# Predictions of a model fitted to DFT for known or invented materials

We ran ML-r²SCAN on a-Si0.44Al0.41Y0.15O1.167N0.369 (remark: a learned potential made the glass) and found that its energy of formation (E_form) is -2.6 eV atom⁻¹.